Estimates for ideal, clean interfaces

Compound & Functional & Remark & Interfacial work of separation [J/m2] \\
\hline
magnesium (0001) on a titanium disilicide (111) (C49 structure) substrate & ML-r2SCAN+rVV10 & this method has passed no lab check, and failed one on pairs that react & 1.64 \\
aluminum (111) on a SnO2-terminated barium stannate (001) (cubic perovskite type) substrate & ML-r2SCAN+rVV10 & this method failed a lab check: a work of adhesion's change between two substrates & 2.06 \\
cubic potassium (100) on a cubic scandium dodecaboride (110) substrate & ML-r2SCAN+rVV10 & - & 1.48 \\
cubic neodymium monoselenide (100) on a hexagonal Pt$_2$Si$_3$ (10$\bar{1}$0) substrate & ML-r2SCAN+rVV10 & - & 1.72 \\
hexagonal cadmium sulfide (10$\bar{1}$0) on an orthorhombic BaCu$_2$S$_2$ (100) substrate & ML-r2SCAN+rVV10 & - & 0.92 \\
tetragonal CaGeN$_2$ (100) on an orthorhombic potassium sulfate (001) substrate & ML-r2SCAN+rVV10 & - & 0.75 \\
I-4 Cu2ZnGeTe4(001) on Pm-3m BaZrO3(100) & ML-r2SCAN+rVV10 & - & 1.1 \\
cubic scandium arsenide (100) on a cubic cobalt aluminide (110) substrate & ML-r2SCAN+rVV10 & - & 2.15 \\
cubic SrHg (110) on a tetragonal niobium arsenide (103) substrate & ML-r2SCAN+rVV10 & - & 1.57 \\
rhombohedral Ti$_8$C$_5$ (0001) on a cubic NdHg (110) substrate & ML-r2SCAN+rVV10 & - & 2.93 \\
hexagonal SrAg$_5$ (10$\bar{1}$0) on an orthorhombic dicobalt silicide (101) substrate & ML-r2SCAN+rVV10 & - & 2.36 \\
rhombohedral AgScO$_2$ (0001) on a tetragonal thulium oxyiodide (001) substrate & ML-r2SCAN+rVV10 & - & 0.58 \\
cubic lanthanum monotelluride (100) on a tetragonal Zr$_2$Ni (211) substrate & ML-r2SCAN+rVV10 & - & 1.78 \\
cubic ZrMo$_2$ (110) on an orthorhombic cobalt digermanide (201) substrate & ML-r2SCAN+rVV10 & - & 3.88 \\
tetragonal copper zinc germanium sulfide (001) on a rhombohedral sodium nitrate (10$\bar{1}$1) substrate & ML-r2SCAN+rVV10 & - & 0.32 \\
cubic lutetium titanate (100) on a cubic yttrium nitride (100) substrate & ML-r2SCAN+rVV10 & - & 1.12 \\
cubic PaIr$_3$ (110) on a cubic Co$_2$MnGa (110) substrate & ML-r2SCAN+rVV10 & - & 4.87 \\
P-3m1 ZrS2(0001) on F-43m GaSb(100) & ML-r2SCAN+rVV10 & - & 0.37 \\
F-43m AlP(111)A on R-3m RbLaSe2(0001) & ML-r2SCAN+rVV10 & - & 0.21 \\
P63/mmc Ti2AlC(0001) on Fm-3m Rh(111) & ML-r2SCAN+rVV10 & - & 6.02 \\
hexagonal holmium (0001) on an orthorhombic Ba$_3$P$_4$ (010) substrate & ML-r2SCAN+rVV10 & this method failed a lab check: work of separation & 1.76 \\
Pm-3m HoHg(110) on Fm-3m VN(100) & ML-r2SCAN+rVV10 & - & 2.21 \\
Pnma NiSi(111) on Fm-3m Co2MnGe(110) & ML-r2SCAN+rVV10 & - & 3.54 \\
tetragonal magnesium bismuthate (100) on a hafnium oxide (001) (Pbca) substrate & ML-r2SCAN+rVV10 & - & 2.01 \\
monoclinic zirconium triselenide (101) on an orthorhombic germanium monosulfide (100) substrate & ML-r2SCAN+rVV10 & - & 0.3 \\
cubic iridium (100) on a cubic platinum (110) substrate & ML-r2SCAN+rVV10 & - & 5.16 \\
Fm-3m Co(111) on R-3 BaSnF6(11-20) & ML-r2SCAN+rVV10 & this method failed a lab check: work of separation & 0.37 \\
Fm-3m CaO(100) on F-43m ScAuSn(100) & ML-r2SCAN+rVV10 & - & 0.67 \\
orthorhombic zirconium monogermanide (010) on a rhombohedral KDyS$_2$ (0001) substrate & ML-r2SCAN+rVV10 & this method failed a lab check: work of separation & 0.67 \\
cubic sodium oxide (110) on a cubic zinc sulfide (100) substrate & ML-r2SCAN+rVV10 & - & 1.18 \\
trigonal Sb$_2$Te (0001) on a cubic cesium hexachloroplatinate (100) substrate & ML-r2SCAN+rVV10 & this method failed a lab check: work of separation & 0.14 \\
cubic SrMg (110) on a hexagonal zinc sulfide (10$\bar{1}$0) substrate & ML-r2SCAN+rVV10 & this method failed a lab check: work of separation & 1.23 \\